Cu2ZnSiS4 (I-42m), Mg on Cu's site, in the growth that favours it most by ML-r²SCAN with HSE06 band edges (remark: further charges may be stable) => formation energy with the Fermi level at midgap 1.11 eV
CaTi5O11 (P21/c, #14), Ta(Ti) center by an ML model of the study of a defect (r²SCAN, against HSE06's band edges) (remark: further charges may be stable) => E_form (mid-gap Fermi level, growth conditions favoring the defect) -1.37 eV
Li4Sn2Cu6As4S13 (I-42m, #121), Mg(Cu) center by an ML model of the study of a defect (r²SCAN, against HSE06's band edges) (remark: further charges may be stable) => E_form (mid-gap Fermi level, growth conditions favoring the defect) 0.90 eV
tungsten disulfide (P63/mmc, #194), Nb(W) center by an ML model of the study of a defect (r²SCAN+rVV10, against HSE06's band edges) (remark: further charges may be stable) => E_form (mid-gap Fermi level, growth conditions favoring the defect) -0.55 eV
bismuth oxyfluoride (P21/c, #14), O(i) center, in the growth environment that most promotes this defect by ML-r²SCAN with HSE06 band edges (remark: further charges may be stable) => formation energy with the Fermi level at midgap 1.04 eV
germanium monosulfide (R3m, #160), F(S) center, in the growth environment that most promotes this defect by ML-r²SCAN+rVV10 with HSE06 band edges (remark: further charges may be stable) => formation energy with the Fermi level at midgap 1.30 eV
Sr3W2S9 (R-3c, #167), Va(S) center, in the growth environment that most promotes this defect by ML-r²SCAN with HSE06 band edges (remark: further charges may be stable) => formation energy with the Fermi level at midgap 1.14 eV
MgGe2O5 (Pbcn), Al on Mg's site, in the growth that favours it most by ML-r²SCAN with HSE06 band edges (remark: further charges may be stable) => formation energy with the Fermi level at midgap -0.42 eV
Li3PaPb2Se3S3 (C2/m, #12), H(i) center by an ML model of the study of a defect (r²SCAN, against HSE06's band edges) (remark: further charges may be stable) => E_form (mid-gap Fermi level, growth conditions favoring the defect) 1.34 eV
ordered CdTe0.25Se0.75 (P-43m, #215), Va(Te) center, in the growth environment that most promotes this defect by ML-r²SCAN+rVV10 with HSE06 band edges (remark: further charges may be stable) => formation energy with the Fermi level at midgap 1.41 eV
calcium metatantalate (P42/mnm, #136), Va(O) center, in the growth environment that most promotes this defect by ML-r²SCAN with HSE06 band edges (remark: further charges may be stable) => formation energy with the Fermi level at midgap -1.01 eV
cesium aluminate (Fd-3m, #227), O(i) center, in the growth environment that most promotes this defect by ML-r²SCAN with HSE06 band edges (remark: further charges may be stable) => formation energy with the Fermi level at midgap 2.15 eV
BiVO4 (Pnc2), Pb on V's site, in the growth that favours it most by ML-r²SCAN with HSE06 band edges (remark: further charges may be stable) => formation energy with the Fermi level at midgap 1.74 eV
KPrCd2S4 (P-3m1, #164), Mg(Pr) center by an ML model of the study of a defect (r²SCAN+rVV10, against HSE06's band edges, with one trapped carrier's self-interaction removed) (remark: further charges may be stable) => E_form (mid-gap Fermi level, growth conditions favoring the defect) 0.50 eV
SrLaPSe (R3m, #160), O(P) center, in the growth environment that most promotes this defect by ML-r²SCAN+rVV10 with HSE06 band edges (remark: further charges may be stable) => formation energy with the Fermi level at midgap -0.05 eV
Hg2ZnSnS4 (I-4, #82), Zn(Sn) center, in the growth environment that most promotes this defect by ML-r²SCAN with HSE06 band edges (remark: further charges may be stable) => formation energy with the Fermi level at midgap 0.50 eV
Ba3Be2Sn4F18 (I-4, #82), Va(F) center, in the growth environment that most promotes this defect by ML-r²SCAN+rVV10 with HSE06 band edges (remark: further charges may be stable) => formation energy with the Fermi level at midgap 0.76 eV
BaYAgTe3 (Cmcm, #63), N(Te) center, in the growth environment that most promotes this defect by ML-r²SCAN+rVV10 with HSE06 band edges (remark: further charges may be stable) => formation energy with the Fermi level at midgap 2.34 eV
ZnHfO3 (R3c, #161), Va(Zn) center, in the growth environment that most promotes this defect by ML-r²SCAN with HSE06 band edges (remark: further charges may be stable) => formation energy with the Fermi level at midgap 0.58 eV
RbNa2Ag3As2 (R-3m, #166), Va(As) center, in the growth environment that most promotes this defect by ML-r²SCAN+rVV10 with HSE06 band edges (remark: further charges may be stable) => formation energy with the Fermi level at midgap 1.31 eV
barium metaniobate (Pbcn, #60), O(i) center, in the growth environment that most promotes this defect by ML-r²SCAN with HSE06 band edges (remark: further charges may be stable) => formation energy with the Fermi level at midgap 1.82 eV
ordered Cd0.25Hg0.75S (P-43m, #215), Hg(i) center, in the growth environment that most promotes this defect by ML-r²SCAN with HSE06 band edges (remark: further charges may be stable) => formation energy with the Fermi level at midgap 0.44 eV
Cu2ZnHfTe4 (P-42m, #111), N(Te) center, in the growth environment that most promotes this defect by ML-r²SCAN with HSE06 band edges (remark: further charges may be stable) => formation energy with the Fermi level at midgap 1.97 eV
MgZnSn2As4 (I-4, #82), Al(Sn) center by an ML model of the study of a defect (r²SCAN+rVV10, against HSE06's band edges) (remark: further charges may be stable) => E_form (mid-gap Fermi level, growth conditions favoring the defect) 0.38 eV